Compound & Space group & System & Method & Remark & Result \\
\hline
Y-Sr compound YSr8 & R-3m, #166 & - & ML-r2SCAN meta-GGA & - & shear modulus 7.0 GPa \\
magnesium tungsten oxide & P2/c, #13 & O-site vacancy, under the most favorable growth conditions for the defect & ML-r²SCAN with HSE06 band edges & further charges may be stable & formation energy with Fermi level in mid gap 0.32 eV \\
Ca3MoO5 & Cc & V on Ca's site, in the growth that favours it most & ML-r²SCAN with HSE06 band edges & further charges may be stable & formation energy with Fermi level in mid gap 1.22 eV \\
GaVO4 & I41/a & V on O's site & an ML model of the study of a defect (r²SCAN, against HSE06's band edges) & further charges may be stable & defect's formation energy in mid-gap, under the growth that favours it 1.86 eV \\
Sr2CaLa2Ti3O12 & P1 & Mg on La's site & ML-HSE06 hybrid DFT & further charges may be stable & transition level above valence band (0/-1) 0.60 eV \\
Sc-In-Ga-Bi compound Sc5InGa2Bi2 & I4/mcm, #140 & - & ML-r²SCAN+rVV10 & - & estimated band gap 0.00 eV \\
tetragonal HfSiS (001)/rhombohedral BaSnF6 (11-20) stack & - & - & ML-r²SCAN+rVV10 with HSE06 band edges & this method failed a lab check & electron barrier 0.95 eV \\
calcium selenogallate & Fddd, #70 & N incorporated on the Se sublattice & ML-r²SCAN with HSE06 band edges & further charges may be stable & transition level above valence band (0/-1) 0.61 eV \\
GaN & P63mc & Li on Ga's site & ML-r2SCAN meta-GGA & further charges may be stable & transition level above valence band (0/-1) 0.56 eV \\
ZrTe2–BiOBr monolayer interface & - & - & ML-r²SCAN+rVV10 & - & unrelaxed work of separation 0.21 J/m² \\
InMnAsS4 & Imma, #74 & - & ML-r2SCAN meta-GGA & without LO-TO splitting & top optical phonon 334 cm⁻¹ \\
trilithium hexafluoroaluminate & Pna21, #33 & Ir incorporated on the Al sublattice & ML-r²SCAN with HSE06 band edges & further charges may be stable & transition level above valence band (0/-1) 6.96 eV \\